A: Co5PbS6O24 has an ML-estimated polycrystalline bulk modulus of 62 GPa. A: Gd2Sn2O6.3Se0.7 has an ML-estimated band gap of 3.82 eV. A: Na2PtF6 has an ML-estimated second-order elastic constant C13 of 30.5 gigapascals. A: thallium iron iodide (TlFe4I12) has an ML-estimated thermal conductivity of 0.62 W/(m K). A: CdBrF has an ML-estimated index n of 1.85. A: nickel tin tantalum oxide (NiSnTa2O8) has an ML-estimated static dielectric constant of 20. A: Ca3TeO6 (P21/c) has an ML-estimated static dielectric constant of 11. A: CsHfMnAgTe4 has an ML-estimated band gap of 1.16 eV. A: lithium calcium rhenium nitride (LiCa2ReN4) has an ML-estimated band gap of 0.43 eV. A: strontium dysprosium nickel oxide (SrDy2NiO5) has an ML-estimated static dielectric constant of 22. A: GaHfRu2 intermetallic (Fm-3m) has an ML-estimated Debye θ of 310 K. A: chromium thallium sulfide (Cr2TlS2) (I4/mmm) has an ML-estimated Debye θ of 240 K. A: GaAsSe3 has an ML-estimated volume per atom of 25.6 Å³. A: Sr2Ga4AgBiTe10 has an ML-estimated thermal conductivity of 0.244 W/(m K). A: Se13In3Ge4 has an ML-estimated Debye θ of 190 K. A: lead strontium selenide (Pb0.84Sr0.16Se) has an ML-estimated band gap of 0.68 eV.